Rough figures, taken from calculations and perturbed at random

silicon, complex of As in place of one Si atom and an As_Si substitution
functional: approximate HSE06
+1/0 charge-state transition energy above the VBM: 1.38 eV

wurtzite AlN, 1NN complex of Mg substituting for Al with a single S atom replacing N
functional: approximate HSE06
E_C − ε(+1/0): 5.07 eV

bulk hexagonal BN, Mg_B substitutional defect adjacent to B occupying one N site
functional: approximate HSE06
thermodynamic +1/0 level above the valence band: 2.25 eV

α-quartz SiO2, V_Si-Li_i complex
functional: approximate HSE06
remark: the host may rearrange around v_Si–Li_i(+1); the host may rearrange around v_Si–Li_i(0)
position of the +1/0 level above the VBM: 1.44 eV

hafnon (HfSiO4), La_Hf-Y_Hf pair
functional: approximate HSE06
association energy for La_Hf(0) + Y_Hf(-1) → La_Hf–Y_Hf(-1): -0.1 eV

polar orthorhombic HfO2, Si at a site normally held by Hf and the N_O substitutional defect side by side
functional: approximate HSE06
remark: N_O–Si_Hf(+4) has rearranged away from the named sites
binding energy of the +4 complex: 2.75 eV

zinc-blende AlAs, La(i)^+3
functional: approximate r2SCAN
remark: In r2SCAN a form with the displaced host atom further from the guest, or the host further rearranged, lies up to 0.2 eV below the lowest compact form
diffusion barrier (in all three dimensions): 0.78 eV

MgO (Fm-3m), Al-on-Mg substitution in the first coordination shell of the N-on-O substitution
functional: approximate HSE06
remark: Al_Mg–N_O(+4) may not be converged
+4/+2 charge-state transition energy above the VBM: 0 eV

wurtzite ZnO (P63mc), Al_Zn-V_O complex
functional: approximate HSE06
charge-neutral pair binding energy: -1.16 eV

SiGe, ordered as zinc blende (the real alloy is random), P on Si's site next to a vacancy of Si
functional: approximate HSE06
remark: P_Si–v_Si(+1) can rearrange into a lower defect; P_Si–v_Si can rearrange into a lower defect
ε(+1/0) − E_V: -0.32 eV

bromellite (BeO), Li on Be's site next to a vacancy of O
functional: approximate HSE06
neutral binding energy: 4.53 eV

monoclinic ZrO2, nearest-neighbor pair of Ge in place of one Zr atom and substitutional Cl on the O sublattice
functional: approximate HSE06
neutral binding energy: 2.06 eV

quartz-type GeO2, P on Ge's site next to a vacancy of Ge
functional: approximate HSE06
remark: the host may rearrange around P_Ge–v_Ge(+1); P_Ge–v_Ge can rearrange into a lower defect; v_Ge can rearrange into a lower defect
reaction energy gain for P_Ge(+1) + v_Ge(0) → P_Ge–v_Ge(+1): 1.58 eV

alpha-Al2O3 (R-3c), C at a site normally held by Al and substitutional Ca on the Al site side by side
functional: approximate HSE06
(-1/-2) level measured from the valence band maximum: 5.63 eV

wurtzite GaN, interstitial H atom in the first coordination shell of Ge substituting for Ga
functional: approximate HSE06
binding energy evaluated at the valence band's top: -0.6 eV

InGaZnO4 (P2/m), Ga replacing a Zn atom paired with W substituting for In, an ordered alloy
functional: approximate HSE06
energy of the +3/+2 transition above the valence band top: 1.96 eV